A fitted model's guesses (not simulated directly):

ML-r2SCAN+rVV10 predicts that a pair of Pd_Ge and Ge_Pd antisite defects in PdGeS₃ (space group No. 55) (charge: 0) has an energy to exchange two nearby atoms of 2.8 eV.
ML-r2SCAN meta-GGA predicts that a pair of Sr_Ru and Ru_Sr antisite defects in NdRuSr₅ (space group No. 123) (charge: 0) has an energy to exchange two nearby atoms of 2.0 eV.
ML-r2SCAN meta-GGA gives the Ge–V exchange defect in V₃Ge (space group No. 221) (charge: 0) an energy to exchange two nearby atoms of 1.2 eV.
ML-r2SCAN+rVV10 predicts that Ag and Be on each other's sites in AgBe2AlTe4 (space group I-42m) (charge: 0) has an energy to exchange two nearby atoms of 0.2 eV.
ML-r2SCAN meta-GGA gives a pair of Ti_Bi and Bi_Ti antisite defects in Bi₇GaTi₁₆O₄₄ (space group No. 1) (charge: 0) an energy to exchange two nearby atoms of 1.9 eV.
ML-r2SCAN+rVV10 predicts that a pair of Si_S and S_Si antisite defects in Si₁₆SeS₃₁ (space group No. 5) (charge: 0) has an energy to exchange two nearby atoms of 4.5 eV.
ML-r2SCAN meta-GGA gives a pair of Ni_Al and Al_Ni antisite defects in NiAl₂ (space group No. 194) (charge: 0) an energy to exchange two nearby atoms of 2.2 eV.
ML-r2SCAN+rVV10 predicts that a pair of S_Se and Se_S antisite defects in W₂SeS₃ (space group No. 156) (charge: 0) has an energy to exchange two nearby atoms of -0.2 eV.
ML-r2SCAN meta-GGA predicts that a pair of Hf_N and N_Hf antisite defects in Hf₂GeN (space group No. 194) (charge: 0) has an energy to exchange two nearby atoms of 8.5 eV.
ML-r2SCAN meta-GGA predicts that a pair of Ga_Ca and Ca_Ga antisite defects in Ca₂Ru₂Ga (space group No. 71) (charge: 0) has an energy to exchange two nearby atoms of 2.3 eV.
ML-r2SCAN meta-GGA gives a pair of Ge_Pt and Pt_Ge antisite defects in Ni₁₄PtGe (space group No. 38) (charge: 0) an energy to exchange two nearby atoms of -0.1 eV.
ML-r2SCAN meta-GGA predicts that the V–Zn exchange defect in TiVZn₄ (space group No. 123) (charge: 0) has an energy to exchange two nearby atoms of 0.8 eV.
ML-r2SCAN meta-GGA gives a pair of Si_Ni and Ni_Si antisite defects in NiSi₃P₄ (space group No. 31) (charge: 0) an energy to exchange two nearby atoms of 2.0 eV.
ML-r2SCAN meta-GGA predicts that one sulfur and one uranium atom with their lattice sites swapped in UGeTeAsS2 (space group #129) (charge: 0) has an energy to exchange two nearby atoms of 4.3 eV.
ML-r2SCAN meta-GGA gives a pair of Ca_Ba and Ba_Ca antisite defects in BaCa₂O₃ (space group No. 194) (charge: 0) an energy to exchange two nearby atoms of 0.5 eV.
ML-r2SCAN meta-GGA predicts that a pair of As_Ga and Ga_As antisite defects in Ga₂AsP (space group No. 122) (charge: 0) has an energy to exchange two nearby atoms of 2.9 eV.